Estimates from a network trained on simulations (not first-principles results):

Calculations on the InGaAs₂–a-La₀.₇Ta₀.₃O₁.₈ interface with ML-r²SCAN with hybrid band edges (remark: a learned potential made the glass; this method failed a lab check) yield a ΔEc (La₀.₇Ta₀.₃O₁.₈ relative to InGaAs₂) of 2.86 eV.

With ML-r²SCAN with hybrid band edges, we obtain for the 4H-SiC–a-La₀.₆Lu₀.₄O₁.₂₉N₀.₁₄ interface (remark: a learned potential made the glass; this method failed a lab check) a ΔEc (La₀.₆Lu₀.₄O₁.₂₉N₀.₁₄ relative to 4H-SiC) of 0.05 eV.

Calculations on the 4H-SiC–a-Mg₀.₈Hf₀.₂O₁.₂ interface with ML-r²SCAN with hybrid band edges (remark: a learned potential made the glass; this method failed a lab check) yield a ΔEc (Mg₀.₈Hf₀.₂O₁.₂ relative to 4H-SiC) of 0.18 eV.

Calculations on the Ge–a-Al₀.₉Ti₀.₁O₁.₅₅ interface with ML-r²SCAN with hybrid band edges (remark: a learned potential made the glass; this method failed a lab check) yield a ΔEc (Al₀.₉Ti₀.₁O₁.₅₅ relative to Ge) of 2.38 eV.

Calculations on the Ge–a-Al₀.₉Ca₀.₁O₁.₄₅ interface with ML-r²SCAN with hybrid band edges (remark: a learned potential made the glass; this method failed a lab check) yield a ΔEc (Al₀.₉Ca₀.₁O₁.₄₅ relative to Ge) of 2.81 eV.

Calculations on the Ga₂AsP–a-AlO₀.₄₄N₁.₀₄ interface with ML-r²SCAN with hybrid band edges (remark: a learned potential made the glass; this method failed a lab check) yield a ΔEc (Al₁O₀.₄₄N₁.₀₄ relative to Ga₂AsP) of 1.04 eV.

With ML-r²SCAN with hybrid band edges, we obtain for the GaN–a-Sc₀.₉Ti₀.₁O₁.₅₅ interface (remark: a learned potential made the glass; this method failed a lab check) a ΔEc (Sc₀.₉Ti₀.₁O₁.₅₅ relative to GaN) of 1.53 eV.

With ML-r²SCAN with hybrid band edges, we obtain for the ML MoTe₂–a-Nb₀.₇P₀.₃O₂.₅ interface (remark: a learned potential made the glass; this method failed a lab check) a ΔEc (Nb₀.₇P₀.₃O₂.₅ relative to MoTe₂) of -0.25 eV.

With ML-r²SCAN with hybrid band edges, we obtain for the GaN–a-TaO₁.₅₂N₀.₆₅ interface (remark: a learned potential made the glass; this method failed a lab check) a ΔEc (Ta₁O₁.₅₂N₀.₆₅ relative to GaN) of 0.60 eV.

With ML-r²SCAN with hybrid band edges, we obtain for amorphous Zr1Po1.71N0.19 on 4H-SiC (remark: a learned potential made the glass; this method failed a lab check) a ΔEc (Zr₁Po₁.₇₁N₀.₁₉ relative to 4H-SiC) of 0.22 eV.

With ML-r²SCAN with hybrid band edges, we obtain for the Ga₂AsSb–a-Zr₀.₇Tb₀.₃O₁.₈₅ interface (remark: a learned potential made the glass; this method failed a lab check; 4f levels left out) a ΔEc (Zr₀.₇Tb₀.₃O₁.₈₅ relative to Ga₂AsSb) of 2.15 eV.

With ML-r²SCAN with hybrid band edges, after melting in r²SCAN, we obtain for the Ge–a-Y₂O₃ interface (remark: this method failed a lab check) a ΔEc (Y₂O₃ relative to Ge) of 2.39 eV.

Calculations on the ML WSe₂–a-Zr₀.₇Sc₀.₃O₁.₁₃N₀.₄₈ interface with ML-r²SCAN with hybrid band edges (remark: a learned potential made the glass; this method failed a lab check) yield a ΔEc (Zr₀.₇Sc₀.₃O₁.₁₃N₀.₄₈ relative to WSe₂) of 1.12 eV.

Calculations on amorphous Ba0.6La0.4O1.2 on GaN with ML-r²SCAN with hybrid band edges (remark: a learned potential made the glass; this method failed a lab check) yield a ΔEc (Ba₀.₆La₀.₄O₁.₂ relative to GaN) of 1.09 eV.

Calculations on the GaAs–a-Ge₀.₉Hf₀.₁O₁.₁ interface with ML-r²SCAN with hybrid band edges (remark: a learned potential made the glass; this method failed a lab check) yield a ΔEc (Ge₀.₉Hf₀.₁O₁.₁ relative to GaAs) of 1.16 eV.

With ML-r²SCAN with hybrid band edges, we obtain for amorphous P2O5 on Si3Ge (remark: a learned potential made the glass; this method failed a lab check) a ΔEc (P₂O₅ relative to Si₃Ge) of 3.97 eV.

Calculations on the ML MoSe₂–a-Hf₀.₈Ti₀.₂O₂ interface with ML-r²SCAN with hybrid band edges (remark: a learned potential made the glass; this method failed a lab check) yield a ΔEc (Hf₀.₈Ti₀.₂O₂ relative to MoSe₂) of 1.30 eV.

With ML-r²SCAN with hybrid band edges, we obtain for the InAs–a-Nb₀.₇Si₀.₃O₂.₃₅ interface (remark: a learned potential made the glass; this method failed a lab check) a ΔEc (Nb₀.₇Si₀.₃O₂.₃₅ relative to InAs) of 2.22 eV.

With ML-r²SCAN with hybrid band edges, we obtain for the ML WS₂–a-Hf₀.₈Sr₀.₂O₁.₈ interface (remark: a learned potential made the glass; this method failed a lab check) a ΔEc (Hf₀.₈Sr₀.₂O₁.₈ relative to WS₂) of 2.68 eV.

With ML-r²SCAN with hybrid band edges, we obtain for amorphous Sc0.7Al0.3O1.5 on Si (remark: a learned potential made the glass; this method failed a lab check) a ΔEc (Sc₀.₇Al₀.₃O₁.₅ relative to Si) of 1.68 eV.

With ML-r²SCAN with hybrid band edges, we obtain for the Ge₇Sn–a-Al₂Si₂O₇ interface (remark: a learned potential made the glass; this method failed a lab check) a ΔEc (Al₂Si₂O₇ relative to Ge₇Sn) of 4.14 eV.

Calculations on the ML WS₂–a-Si₀.₇Y₀.₃O₁.₈₅ interface with ML-r²SCAN with hybrid band edges (remark: a learned potential made the glass; this method failed a lab check) yield a ΔEc (Si₀.₇Y₀.₃O₁.₈₅ relative to WS₂) of 2.42 eV.

Calculations on the GaN–a-Dy₀.₇Si₀.₃O₁.₆₅ interface with ML-r²SCAN with hybrid band edges (remark: a learned potential made the glass; this method failed a lab check; 4f levels left out) yield a ΔEc (Dy₀.₇Si₀.₃O₁.₆₅ relative to GaN) of 2.23 eV.

Calculations on the Si–a-Ti₀.₆Tb₀.₄O₁.₃₁N₀.₃₃ interface with ML-r²SCAN with hybrid band edges (remark: a learned potential made the glass; this method failed a lab check; 4f levels left out) yield a ΔEc (Ti₀.₆Tb₀.₄O₁.₃₁N₀.₃₃ relative to Si) of 0.45 eV.